Estimates, from a fitted model

# ML-estimated optical refractive index; ML-estimated band-gap energy [eV]; ML-estimated coefficient of thermal conductivity [W/m·K]; ML-estimated melting point [K]; ML-estimated ε_0
Rb1.8K0.2Mg2Cr3O12 1.84, 2.4, 2.06, 1100, 6.6
Rb3BiI3Cl9 1.88, 2.1, 0.320, 540, 7.9
sodium hexafluoroindate 1.35, 7.3, 2.83, 1200, 5.9
Cs4CdSb2Br12 2.09, 2.5, 0.283, 880, 13.5
Mg3(NdO3)2 [No. 58] 1.96, 5.5, 3.33, 2100, 17.9
Sm1.9Bi0.1Ir2O7 2.43, 0.20, 3.23, 1900, 16.7
Pr4VClO8 2.02, 2.9, 1.65, 2000, 15.0
Eu5Si3O11.94S0.06F 1.88, 3.0, 3.14, 1900, 11.2
NiF2H4O2 1.50, 5.0, 3.15, 630, 5.3
Ca5Ho8Zn4O21 [No. 87] 1.96, 4.9, 2.08, 2100, 18.0
Bi3Te4H5O10 2.42, 2.3, 1.34, 780, 20.3
O12P2Si3Sr3 1.65, 6.6, 2.14, 1600, 8.5
LiCClO 1.57, 4.7, 2.82, 500, 4.80
Ge0.3Si0.7O2 1.59, 7.3, 5.2, 1400, 5.0
europium(III) iodide 2.36, 1.7, 0.95, 840, 8.0
Ag2CNSFO4 [No. 15] 1.73, 3.8, 0.61, 560, 7.1
Ca0.3Ba1.7PdO2F2 2.01, 1.5, 2.45, 1500, 12.9
RbScV3ClO11 1.90, 2.7, 2.16, 1200, 11.0
(NH4)2GeCl6 1.64, 4.7, 1.16, 410, 5.2
Ca2CuCl6 1.68, 3.0, 1.66, 870, 5.9
Ga7GdO12 1.96, 4.9, 4.24, 1800, 14.3
Cs3BaBiV4O14 [No. 19] 1.88, 2.6, 0.95, 1200, 13.6
Sr2ErNbO6 [No. 225] 2.06, 3.9, 2.53, 2700, 32.1
(NH4)2RuCl6 1.80, 2.2, 1.68, 450, 5.0
SrS0.2Se0.8O4 1.64, 5.1, 2.00, 1300, 9.2
AlInO3 [No. 194] 1.91, 4.2, 16.0, 2200, 11.1
SrGe(BO3)2 1.74, 5.9, 5.6, 1600, 8.9
lithium tetrafluoronickelate(II) 1.42, 5.6, 3.57, 1200, 5.9
Ca3MgGe2O8 1.74, 5.5, 3.11, 1900, 9.6
NbRuS4 3.70, 0.73, 9.8, 1400, 18.3
NaCuCl3(H2O)2 1.65, 3.0, 1.60, 540, 5.4
As2Se0.83S2.17 2.71, 2.1, 1.43, 590, 10.9